These calculated values have been blurred a little, so none is exact

crystal  space group  system  method  remark  result
sapphire (Al2O3)  -  vacancy of Al next to interstitial H  approximate HSE06  the host may rearrange around v_Al–H_i(+2); the host may rearrange around v_Al–H_i(+1)  distance of the +2/+1 level below the conduction band 7.33 eV
monoclinic HfO2  -  nearest-neighbor pair of a Cu_i interstitial and Al at a Hf site  approximate HSE06  the host may rearrange around Al_Hf(+1)  binding energy (Fermi level at the host's own trapped hole's level) 0.86 eV
alpha-quartz SiO2  P3221  nearest-neighbor pair of a C atom occupying a Si site and a C atom occupying an O site  approximate HSE06  -  binding energy (positive if they attract) (C_O(0) + C_Si(0) → C_O–C_Si(0)) 2.77 eV
bixbyite In2O3  Ia-3  Ga_In-F_i complex  approximate HSE06  Ga_In–F_i(+1) can rearrange into a lower defect; Ga_In–F_i(+1) is lower with its parts further apart; Ga_In–F_i can rearrange into a lower defect  CBM-referenced depth of ε(+1/0) 2.31 eV
CaF2  Fm-3m  vanadium migration by the interstitial mechanism, fluorite-type, charge +3, unpaired electrons: 2  approximate r2SCAN  r2SCAN's barrier changed by -0.44 eV from the smaller supercell to the larger, so it may not be converged in the cell's size  3D migration barrier 2.26 eV
Y3Al5O12  Ia-3d  +2 state of interstitial Sn atoms, garnet  approximate HSE06  -  migration barrier (in all three dimensions) 0.88 eV
wurtzite GaN  -  nearest-neighbour pair of the In-on-Ga substitution and a single S atom replacing N  approximate HSE06  -  pair binding energy for a Fermi level at the conduction band's bottom -0.49 eV
wurtzite ZnO  -  N on O's site next to S on O's site  approximate HSE06  N_O–S_O can rearrange into a lower defect  thermodynamic +1/0 level above the valence band 0.64 eV